Rough figures, taken from calculations and perturbed at random

Q: What does approximate HSE06 give for La on Hf's site next to Lu on Hf's site in monoclinic HfO2 (remark: the host may rearrange around La_Hf–Lu_Hf(0))?
A: The 0/-2 charge-state transition energy above the VBM is 1.07 eV.

Task: estimate the approximate HSE06 result for the first-neighbour pair formed by an extra F atom between lattice sites and Be at a site normally held by Si in 4H-SiC (remark: Be_Si–F_i can rearrange into a lower defect).
Answer: position of the 0/-1 level above the VBM 1.41 eV